# Learned estimates of DFT results for materials that may not exist (not first-principles results)

Ca1 Mn1 O6 Pt2 (C2/c) by ML-r2SCAN shifted to the HSE06 gap → Vd 9.2
Ge5 H7 N3 O1 S2 (P-1) by ML-r2SCAN+rVV10 shifted to the HSE06 gap → Vd 14.4
Si14H21NO (P21) by ML-r2SCAN+rVV10 shifted to the HSE06 gap → Vd 15.2
LiP3H2 (Cc) by ML-r2SCAN shifted to the HSE06 gap → Vd 9.9
C14H12F2N4S2 (P-1) by ML-r2SCAN+rVV10 shifted to the HSE06 gap → Vd 19.4
Ho2 O4 Se1 Si1 (Pbcm) by ML-r2SCAN shifted to the HSE06 gap → Vd 21.4
F5 Fr1 Na1 Tl1 (C2/c) by ML-r2SCAN shifted to the HSE06 gap → Vd 48.3
Dy3BiO6 (Cmc21) by ML-r2SCAN shifted to the HSE06 gap → Vd 17.1
Br4 Li1 Na1 Sn1 (Imma) by ML-r2SCAN+rVV10 shifted to the HSE06 gap → Vd 15.0
Ca1 F4 Mn1 (I4/mcm) by ML-r2SCAN+U shifted to the HSE06 gap → Vd 83
YTa2O8 (C2/m) by ML-r2SCAN shifted to the HSE06 gap → Vd 22.4
Cu2 F2 H3 K1 O8 P2 (C2/m) by ML-r2SCAN shifted to the HSE06 gap → Vd 52.5